Fm3̄m PbF₂ (111) on top of P1̄ Nb₂Se₉ (010); ML-r2SCAN+rVV10 with HSE06 band edges; valence offset (film less substrate): -2.14 eV
CsRbGaFeO₄ (P1̄); ML-r2SCAN+rVV10; energy of formation: -1.89 eV per atom
ScF₃ (Pnma); ML-r2SCAN+U; hole mass: 7.0 m_e
AgMnRhO₄ (Imma); ML-HSE06; predicted band gap: 1.57 eV
Ca₂BiI (Fd3̄m); ML-HSE06; predicted band gap: 1.64 eV
monolayer HfSe2 on Mo(100); ML-r2SCAN+rVV10 with HSE06 band edges (remark: this method failed a lab check); electron barrier: 0.24 eV
HfPt₃ on ZnSe (001); ML-r2SCAN; interface energy: 1.34 J/m²
Y2(CN2)3 (R-3c), Zr on Y's site; ML-r2SCAN with HSE06 band edges (remark: further charges may be stable); transition level above valence band (+1/0): 3.89 eV
Hf₂Cu₃Ga₄ (Cmce); ML-r2SCAN; predicted band gap: 0.00 eV
InAsP (P content 56.25%)–InGaAs (In content 87.5%) heterointerface, pseudomorphic on InP(001); ML-HSE06 with spin–orbit coupling (remark: this method failed a lab check); electron barrier from the first layer into the second: -0.26 eV
a-Ag₀.₀₆Ge₀.₁₃Sb₀.₁₅Se₀.₆₆; ML-r2SCAN+rVV10 (remark: a learned potential made the glass); Young's modulus: 18.9 GPa
Mo₃S₄ on c-BN (110); ML-r2SCAN; interface energy: 3.39 J/m²